Task: estimate the ML model of a learned potential result for amorphous Se79Al21 oxynitride with 8% N.
Answer: volumetric mass density 3.5 g/cc

Q: What does an ML model of a learned potential give for S0.78As0.15Ge0.07 glass?
A: The volumetric mass density is 2.4 g/cc.

Task: estimate the ML model of a learned potential result for amorphous Si42Al32Dy20Ti6 oxide.
Answer: volumetric mass density 3.4 g/cc

Q: What does an ML model of a learned potential give for Se0.34Ge0.22Si0.17Ga0.15S0.12 glass?
A: The volumetric mass density is 4.0 g/cc.

Task: estimate the ML model of a learned potential result for Se0.56Ga0.27Ge0.17 glass.
Answer: volumetric mass density 4.6 g/cc

Q: What does an ML model of a learned potential give for Te0.93As0.07 glass?
A: The volumetric mass density is 5.8 g/cc.

Task: estimate the ML model of a learned potential result for Sb0.56Se0.44 glass.
Answer: volumetric mass density 5.6 g/cc

Q: What does an ML model of a learned potential give for La0.35Al0.31Si0.24Ta0.1O1.72 glass?
A: The volumetric mass density is 4.7 g/cc.